Machine-learning estimates, not calculations

compound	theory	interface separation energy [J/m2]
I-42d AgAlSe2(101) with a Fm-3m BaO(100) overlayer	ML-estimated r2SCAN+rVV10	0.61
Pnma BaI2(001) on P63mc AlN(0001)B	ML-estimated r2SCAN+rVV10	0.81
P-4m2 Si3Ge(112) [diamond structure (110)] with a Pnma SrSnO3(001) overlayer	ML-estimated r2SCAN+rVV10	2.65
P-3m1 SnS2(0001) with a P3_121 BiPO4(0001) overlayer	ML-estimated r2SCAN+rVV10	0.18